Machine-learning estimates, not calculations

compound	symmetry	system	theory	result
InGaZnO₄	#10	iron–hydrogen defect pair (Feᵢ–Hᵢ), alloy in an ordered configuration	ML-hybrid DFT (HSE06)	binding energy of the complex (positive = bound) for Feᵢ[+1] + Hᵢ[+1] -> (Feᵢ-Hᵢ)[+2] -0.17 eV
4H-SiC	-	germanium–silicon defect pair (Ge_C–Si_C)	ML-predicted hybrid DFT (HSE06)	binding energy of the complex (positive = bound) for Ge_C[0] + Si_C[+1] -> (Ge_C-Si_C)[+1] 0.39 eV
wurtzite GaN	-	calcium–carbon defect pair (Ca_Ga–Cᵢ)	ML-predicted hybrid DFT (HSE06)	binding energy of the complex (positive = bound) for Ca_Ga[-1] + Cᵢ[+1] -> (Ca_Ga-Cᵢ)[0] 1.02 eV
cubic GaAs	-	rhenium–lithium defect pair (Re_Ga–Liᵢ)	surrogate hybrid DFT (HSE06)	binding energy of the complex (positive = bound) for Re_Ga[+1] + Liᵢ[+1] -> (Re_Ga-Liᵢ)[+2] -0.19 eV
HfZrO₄	#7	sodium–iron defect pair (Na_Hf–Feᵢ), alloy in an ordered configuration	estimated hybrid DFT (HSE06)	binding energy of the complex (positive = bound) for Na_Hf[-2] + Feᵢ[+3] -> (Na_Hf-Feᵢ)[+1] 2.83 eV
beta-Ga₂O₃	-	lithium–gallium defect pair (Li_Ga–Gaᵢ)	surrogate hybrid DFT (HSE06)	binding energy of the complex (positive = bound) for Li_Ga[-2] + Gaᵢ[+3] -> (Li_Ga-Gaᵢ)[+1] 4.16 eV
sapphire (Al₂O₃)	-	gallium–strontium defect pair (Ga_Al–Sr_Al)	estimated hybrid DFT (HSE06)	binding energy of the complex (positive = bound) for Ga_Al[0] + Sr_Al[+1] -> (Ga_Al-Sr_Al)[+1] 0.17 eV
diamond cubic Si	-	nitrogen–sodium defect pair (N_Si–Naᵢ)	ML-hybrid DFT (HSE06)	binding energy of the complex (positive = bound) for neutral pair from neutral constituents 1.38 eV